ML-r²SCAN+rVV10 gives AuIn2(111)/single-layer SnO a unrelaxed work of separation of 0.44 J/m².

ML-r²SCAN+rVV10 predicts that monolayer ZrS3 on Sn(100) has a unrelaxed work of separation of 0.36 J/m².

ML-r²SCAN+rVV10 gives Ta2Se/single-layer GeS a unrelaxed work of separation of 0.33 J/m².

ML-r²SCAN+rVV10 predicts that VS2/single-layer MoTe2 has a unrelaxed work of separation of 0.35 J/m².